The following values are all machine-learning estimates of the named functional's results, rather than calculations or measurements. Some random noise has been added.

For the interstitial detachment energy (cost of moving the added interstitial far from the cluster, all species neutral) for one Pd atom in an interstitial position trapped by a vacancy with three P on neighbouring lattice sites in Ge, the ML-predicted HSE06 value is 3.2 eV.
Note that the ML-predicted HSE06 complex binding energy (sum of the two neutral formation energies minus that of the neutral pair) for a substitutional Mo atom in the first coordination shell of an interstitial Ag atom in Si (Fd-3m) is 2.9 eV.
ML-predicted HSE06 pair binding strength (energy by which the neutral pair lies below its separate neutral constituents) for an interstitial Fe atom in the first coordination shell of interstitial Pd in SiGe, ordered as zinc blende (the real alloy is random): 0.7 eV.
For an interstitial Mo atom and substitutional As in adjacent positions in the silicon lattice (remark: all defects neutral), the binding energy expected from ML-predicted HSE06 is 0.4 eV.
The ML-predicted HSE06 pair binding energy (energy of the isolated neutral defects minus that of the neutral pair) for a substitutional N atom directly beside substitutional Fe in germanium is about 1.70 eV.
With ML-predicted HSE06, the interstitial-to-cluster binding energy for a single In3V defect in Si after capturing an extra Mn atom between lattice sites (remark: all defects neutral) is 1.9 eV.
The ML-predicted HSE06 functional places the complex binding energy (sum of the two neutral formation energies minus that of the neutral pair) for the Hf_i defect and the S_Ge substitutional defect side by side in germanium at 1.99 eV.
Within ML-predicted HSE06, the stepwise interstitial binding energy for interstitial Pd bound to a dopant-vacancy complex of composition AsV in germanium (remark: all defects neutral) comes to 2.9 eV.
If you need the pair binding strength (energy by which the neutral pair lies below its separate neutral constituents) for Nb substituting for Ge in the first coordination shell of Ca at a site normally held by Ge in SiGe, ML-predicted HSE06 gives 2.0 eV.
Within ML-predicted HSE06, the pair stabilization energy (energy saved by combining two neutral defects into a neutral complex) for the nearest-neighbour pair of an extra Ta atom between lattice sites and the Ti_i defect in Ge (Fd-3m) comes to 1.6 eV.
The value we adopt for the ML-predicted HSE06 trap binding energy (last interstitial only, all species neutral, positive if trapped) of the complex formed when interstitial Na joins the dopant-decorated vacancy Ge2V in Si is 2.39 eV.
